Estimated by a model fitted to DFT

Task: estimate the estimated HSE06 result for a complex of Be replacing a Ge atom and a Zr_Ge substitution in rutile GeO2 in P42/mnm.
Answer: binding energy of the -2 complex 0.29 eV

Task: estimate the ML-HSE06 result for interstitial Fe as a nearest neighbour of the Y-on-Si substitution in α-quartz SiO2.
Answer: Fermi-level-dependent binding energy at mid-gap 1.64 eV

Task: estimate the surrogate HSE06 result for the Mg_Mo-Nb_Mo pair in bulk 2H-MoS2.
Answer: complex binding energy, Mg_Mo(0) + Nb_Mo(-1) → Mg_Mo–Nb_Mo(-1) 0.22 eV

Task: estimate the ML-estimated HSE06 result for Mo occupying one Cu site and substitutional N on the O site side by side in Cu2O in Pn-3m.
Answer: complex binding energy with E_F at the valence band's top 0.38 eV

Task: estimate the ML-estimated HSE06 result for Ba on Ga's site next to Ga on As's site in zinc-blende GaAs in F-43m.
Answer: fixed-charge binding energy for Ba_Ga(0) + Ga_As(0) → Ba_Ga–Ga_As(0) 1 eV

Task: estimate the estimated HSE06 result for a complex of Al replacing a B atom and an O atom occupying a N site in bulk hexagonal BN.
Answer: E_B (neutral) 2.38 eV

Q: What does estimated HSE06 give for a Ca_Zr substitution paired with Mg replacing a Zr atom in monoclinic ZrO2 in P21/c?
A: The binding energy (positive if they attract) (between neutral defects) is 0.97 eV.

Q: What does ML-HSE06 give for a complex of Ti substituting for Zn and an extra, interstitial O atom in zinc-blende ZnS?
A: The equilibrium binding energy at the conduction band's bottom is 0.47 eV.

Task: estimate the ML-estimated HSE06 result for the 1NN complex of La substituting for Ga with Sr substituting for Ga in β-Ga2O3.
Answer: binding energy (positive if they attract) (La_Ga(0) + Sr_Ga(+1) → La_Ga–Sr_Ga(+1)) 0.43 eV

Q: What does ML-HSE06 give for the nearest-neighbour configuration of interstitial Cr and the Ni_i defect in diamond-cubic Ge in Fd-3m?
A: The binding energy for Cr_i(+2) + Ni_i(0) → Cr_i–Ni_i(+2) is 0.17 eV.

Q: What does ML-HSE06 hybrid DFT give for vanadium at an interstitial site complexed with a substitutional F impurity at the N site in alpha-GaN?
A: The binding energy E_b for F_N[2+] + vanadium_i[3+] → (F_N-vanadium_i)[5+] (energy cost of separating the pair) is -2.38 eV.

Task: estimate the estimated HSE06 result for a nearest-neighbor pair of Si in place of one Ga atom and Na substituting for In in crystalline InGaZnO4, with Ga and Zn ordered in rows.
Answer: pair binding energy for a Fermi level at mid-gap 0.78 eV